Estimated by a model fitted to DFT

{"formula": "rutile SnO2", "case": "nearest-neighbour pair of a single Hf atom replacing Sn and Cu at an interstitial site", "xc": "surrogate HSE06", "binding energy at E_F = the valence band's top [eV]": 0.17}
{"formula": "wurtzite GaN", "case": "Ge_Ga-Ta_Ga complex", "xc": "ML-estimated HSE06", "defect-pair binding energy for Ge_Ga(+1) + Ta_Ga(+1) → Ge_Ga–Ta_Ga(+2) [eV]": -0.38}